Within ML-r2SCAN, Tb2Ca2O7 (Fd-3m) (remark: 4f levels left out) is found to have a predicted bandgap of 2.19 eV.

Within ML-r2SCAN+rVV10, tetragonal La4P3Te (P4/mmm) is found to have a predicted bandgap of 0.00 eV.